Properties predicted by machine learning for possibly hypothetical materials (not calculations)

CaMg2Sn intermetallic (Fm-3m) / ML-DFT-r2SCAN / reflectance (550 nm): 64 %
face-centered cubic Tl / ML-DFT-r2SCAN / reflectance (550 nm): 75 %
nickel aluminum selenide (Ni2Al4Se) (R-3m) / ML-r2SCAN+rVV10 / reflectance (550 nm): 44 %
Sr3Ni4Sn13 intermetallic (Pm-3n) / ML-DFT-r2SCAN / reflectance (550 nm): 64 %
Zr3Ru2Ni intermetallic (P4/mmm) / ML-DFT-r2SCAN / reflectance (550 nm): 49 %
Tb5P3 (P63/mcm) / ML-DFT-r2SCAN / reflectance (550 nm): 34 %
Hf3ScSi2Sn2 (Cm) / ML-DFT-r2SCAN / reflectance (550 nm): 50 %
yttrium cobalt carbide (Y2CoC6) (Pbam) / ML-DFT-r2SCAN / reflectance (550 nm): 37 %
Y3Pt3Al intermetallic (Cmcm) / ML-DFT-r2SCAN / reflectance (550 nm): 54 %
YNi4ZnGa2 intermetallic (Ama2) / ML-DFT-r2SCAN / reflectance (550 nm): 57 %
ordered Ba1.5Ca1.5Pd2 (I4/m) / ML-DFT-r2SCAN / reflectance (550 nm): 46 %
La2Mg3Mo2 intermetallic (C2/m) / ML-DFT-r2SCAN / reflectance (550 nm): 60 %